Surrogate-model predictions

Compound  Method  Remark  Result
orthorhombic RuB2 (001) on a C49 ZrSi2 (001) substrate  surrogate r2SCAN+rVV10  -  work per unit area to separate the interface into two free surfaces 3.62 J m⁻²
cubic DyH2 (111) on a tetragonal Ta3B2 (100) substrate  surrogate r2SCAN+rVV10  -  work per unit area to separate the interface into two free surfaces 2.73 J m⁻²
rutile IrO2 (101) on a cubic YSb (100) substrate  surrogate r2SCAN+rVV10  -  work per unit area to separate the interface into two free surfaces 2.46 J m⁻²
CsCl-type PrCd (100) on a tetragonal Pt3Ge (112) substrate  surrogate r2SCAN+rVV10  -  work per unit area to separate the interface into two free surfaces 4.01 J m⁻²
Ti(0001) on TaC(110) (rock salt structure)  surrogate r2SCAN+rVV10  this method has passed no lab check, and failed one on pairs that react  reversible work per unit area to separate the interface into two free surfaces 5.8 J m⁻²
tetragonal CdAs2 (100) on a cubic ZnSe (111)A substrate  surrogate r2SCAN+rVV10  -  work per unit area to separate the interface into two free surfaces 0.61 J m⁻²
Pm-3m LiTl(100) on P-4m2 Si3Ge(110) [diamond structure (100)]  surrogate r2SCAN+rVV10  this method failed a lab check: work of separation  work per unit area to separate the interface into two free surfaces 1.65 J m⁻²
pyrite-type PdAs2 (100) on a hexagonal Hf (0001) substrate  surrogate r2SCAN+rVV10  -  work per unit area to separate the interface into two free surfaces 3.62 J m⁻²